According to ML-r²SCAN+rVV10, GdClO (No. 146) has a mean electron effective mass of 15 m_e.
At the ML-r²SCAN, without spin-orbit coupling, over all directions level, MgB₅₀C₂ (No. 81) shows a mean electron effective mass of 0.7 m_e.
At the ML-r²SCAN+U level, Ba₄LaFe₂CoO₉ (No. 63) shows a mean electron effective mass of 2.5 m_e.
According to ML-r2SCAN, Mg₂TiSiN₄ (No. 31) has a mean electron effective mass of 2.2 m_e.
At the ML-r2SCAN level, CsAm(CO3)2 (C2/c) shows a mean electron effective mass of 13 m_e.
According to ML-r2SCAN, Ca3B2S6 (C2/c) has a mean electron effective mass of 1.6 m_e.
At the ML-r²SCAN+rVV10, without spin-orbit coupling, over all directions level, LaY₂S₉ (No. 1) shows a mean electron effective mass of 0.9 m_e.
At the ML-r²SCAN+rVV10 level, Mg₃Be₂Se₅ (No. 119) shows a mean electron effective mass of 0.3 m_e.